Estimated by a model fitted to DFT

ML-r²SCAN+rVV10 run on CuTe(001) (Pmmn)/Li2CN2(101) (I4/mmm) stack (remark: this method failed a lab check: work of separation) finished: work of separation W_sep = 0.3 J m⁻²